formula  space group  method  result
Ca3CdIrO6  No. 15  ML-r2SCAN  Pugh's ratio B/G 2.69
CrRh2Fe4  C2/m  ML-r2SCAN  cV(298 K) 0.334 J g⁻¹ K⁻¹
C12H9MnO3S  No. 11  ML-r2SCAN  VB1–VB2 splitting 0.000 eV
LiAg3ZrTe4  P-43m  ML-HSE06  predicted minimum vertical band gap in the presence of SOC 2.58 eV